BiCd(AlF4)F6 in P21/c | ML-r2SCAN meta-GGA | mean electron mass: 1.02 electron masses
MnCu2 in I4/mcm | ML-GGA-PBEsol | resistivity at 300 K: 8.1 μΩ cm